Crystal & Space group & Case & Method & Remark & Result \\
\hline
Ca$_4$SiP$_4$ & P4$_2$/nmc, No. 137 & - & ML-r2SCAN+rVV10, quasi-harmonic to first order & - & direction-averaged linear expansion coefficient α$_L$(300 K) computed with the r2SCAN functional 11.3 10⁻⁶/K \\
Ta$_3$ZnSe$_6$ & P6$_3$22, No. 182 & - & ML-r²SCAN & - & estimated E$_g$ 0.00 eV \\
In2Ga3HSeS5 & Cmc21 & - & ML-r2SCAN+rVV10 & - & estimated E$_g$ 1.97 eV \\
O (oxygen) & Pnnm, No. 58 & substitutional Cu dopant (CuO) & ML-r2SCAN with HSE06 band edges & further charges may be stable & E(+1/0) - E$_{VBM}$ 1.32 eV \\
Cu$_3$PSe$_3$S & Cm, No. 8 & substitutional Mg impurity at the Cu site (MgCu) & ML-HSE06 & further charges may be stable & E(+1/0) - E$_{VBM}$ 1.10 eV \\
Ge$_5$Mn$_4$ & Cm, No. 8 & - & ML-r²SCAN & - & estimated E$_g$ 0.00 eV \\
a-Co$_{69}$Ti$_{17}$B$_8$In$_6$ & - & - & ML-r²SCAN & a learned potential made the glass; the modulus is about 15% above a fully relaxed glass's & modulus of elasticity in tension 140 GPa \\
Ba$_2$NH (barium nitride hydride) & Fd$\bar{3}$m, No. 227 & - & ML-HSE06 & - & high-frequency dielectric constant 5.40 \\
In$_{0.625}$Al$_{0.375}$As$_{0.5}$Sb$_{0.5}$/In$_{0.875}$Ga$_{0.125}$As$_{0.6875}$P$_{0.3125}$ heterostructure on InP(001) & - & - & ML-HSE06 + SOC & this method failed a lab check & barrier height for electrons going from In$_{0.625}$Al$_{0.375}$As$_{0.5}$Sb$_{0.5}$ to In$_{0.875}$Ga$_{0.125}$As$_{0.6875}$P$_{0.3125}$ -0.65 eV \\
bilayer ZrSeS & - & - & ML-r2SCAN+rVV10 & this method failed a lab check & interfacial work of separation 0.278 J/m² \\
melt-quenched amorphous 75.4Sc$_2$O$_3$–24.6WO$_3$ (mol%) & - & - & ML-r2SCAN+rVV10 & a learned potential made the glass & energy of formation from the elements -3.51 eV/atom \\
MgSiO$_3$ (magnesium metasilicate) & R$\bar{3}$, No. 148 & - & ML-r2SCAN, quasi-harmonic to first order & - & direction-averaged linear expansion coefficient α$_L$(300 K) computed with the r2SCAN functional 7.0 10⁻⁶/K \\
a-SiO$_2$/(Be,Mg)O$_x$/a-HfO$_2$ (Be:Mg = 50:50 in the interlayer) & - & - & ML-r²SCAN & a learned potential made the glass; this method failed a lab check; the HfO2 is largely crystalline & ΔV$_{th}$ -0.148 V \\
cubic Nb$_3$Ge (110) on trigonal Se (10$\bar{1}$0) & - & - & ML-r2SCAN+rVV10 & this method failed a lab check & separation work 4.62 J/m² \\
Al$_8$Sr$_8$O$_{19}$(110) surface & Cm, No. 8 & - & ML-r²SCAN & - & E$_{surf}$ 1.22 J/m² \\
Be$_4$Ge$_2$O$_9$H$_2$ & Cmc2$_1$, No. 36 & - & ML-r²SCAN & - & hole effective mass m$_h$* 4.2 m0 \\